ML-DD-r2SCANH with spin-orbit coupling predicts that K2Zn3S4 (space group Ibam) has a DD-r²SCANH E_g(min. direct) − E_g(fundamental) of 0.00 eV. ML-r2SCAN predicts that Sc3WRe5 (space group R-3m) has an imaginary part of the interband dielectric function at 1.5 eV of 39.